Machine-learning estimates, not calculations

- Fm-3m PtSn2(110) on R-3c Ni3C(10-14): ML-r2SCAN+rVV10 work of separation 3.31 J/m²
- orthorhombic Ca₂SnO₄(010) on hexagonal K₃As(0001): ML-r2SCAN+rVV10 work of separation 1.19 J/m²
- fcc Rh(111) on cubic ZrRh₃(110): ML-r2SCAN+rVV10 work of separation 4.41 J/m²